- monoclinic Co4Pd3Nb2 in No. 12: ML-r²SCAN plasma frequency 2.75 eV
- rhombohedral CuAu4Mg3 in No. 166: ML-r²SCAN plasma frequency 7.84 eV
- tetragonal Mo3Ge in No. 121: ML-r²SCAN plasma frequency 4.35 eV
- hexagonal IrNiTi in No. 194: ML-r²SCAN plasma frequency 3.82 eV
- Rb2AgAu2 in Immm: ML-r2SCAN+rVV10 plasma frequency 4.16 eV
- rhombohedral Au6Pd2TiSr6 in No. 166: ML-r²SCAN plasma frequency 2.53 eV
- monoclinic Ru2Os2V12Tb3 in No. 6: ML-r²SCAN plasma frequency 2.37 eV
- monoclinic Ga3Ti5 in No. 10: ML-r²SCAN plasma frequency 1.84 eV